F₅NaRbTl in C2/c, No. 15 was studied in ML-DFT (r2SCAN), where its SOC-corrected formation energy equals -2.5 eV per atom.
Within ML-DFT (r2SCAN), Ba₂CoNaO₅Y in P2₁/m, No. 11 is found to have a refraction index of 2.0.
Within ML-DFT (r2SCAN), HgSb₂ in P4₃2₁2, No. 96 is found to have an amorphous limit of the lattice thermal conductivity of 0.31 W/m·K.
MoO₄Se in Cmmm, No. 65 was studied in ML-DFT (r2SCAN), where its cohesive energy (E_coh) equals 4.6 eV per atom.
Within ML-r2SCAN+rVV10 with HSE06 band edges, the rhombohedral RbTmS₂(0001)/rhombohedral Al₂O₃(112̄3) interface (remark: 4f levels left out) is found to have a conduction-band offset (RbTmS₂ minus Al₂O₃) of -1.4 eV.
Within ML-DFT (r2SCAN), Mg2VPt3Ge4 in P-4m2 is found to have a ratio of bulk to shear moduli (K/G) of 4.2.
Within ML-r2SCAN with HSE06 band edges, GaN(101̄0) contacted by ScB₁₂ (remark: this method failed a lab check) is found to have a ΦBp of 2.5 eV.
Ca4Zn2GaAl in R-3m was studied in ML-DFT (r2SCAN), where its speed of sound (transverse waves) equals 2.8 km/s.